Estimates for ideal, clean interfaces

| crystal | functional | work of separation W_sep [J/m²] |
|---|---|---|
| NaCl-type GdSb (100)/cubic Mo3Ga (100) interface | surrogate r2SCAN+rVV10 | 2.8 |